Estimates from a network trained on simulations

ML-GGA-PBEsol gives the (130) surface of Zr2NbSi (space group P42/n) a work function of 3.76 eV.
ML-r²SCAN predicts that the (11-2) surface plane of calcium iron carbide Ca2Fe2C3 (space group C2/m) has a work function of 3.21 eV.